Calculated results with some random noise added

wurtzite gallium(III) nitride (P6$_{3}$mc), N$_\text{i}$-N$_\text{i}$ complex
functional: approximate HSE06 hybrid DFT
remark: at or just beyond a band edge in HSE06
E$_{c}$ − ε(0/-): 0.79 eV

hafnium orthosilicate (I4$_{1}$/amd), Al$_\text{Si}$-F$_\text{O}$ complex
functional: approximate HSE06 hybrid DFT
E$_{c}$ − ε(+/0): 7.18 eV

monoclinic gallium(III) oxide, Be$_\text{Ga}$-Li$_\text{Ga}$ complex
functional: approximate HSE06 hybrid DFT
E$_{c}$ − ε(0/-): 2.93 eV

hexagonal La2O3 (P-3m1), Ge on La's site next to N on O's site
functional: approximate HSE06 hybrid DFT
remark: Ge_La–N_O(+5) may not be converged
E$_{c}$ − ε(5+/3+): 3.62 eV